A fitted model's guesses (not calculations)

[ML-r2SCAN] tetragonal CsMgAsO₄ (space group I4̄, tetragonal): vib. free energy (1000 K) = -274 meV atom⁻¹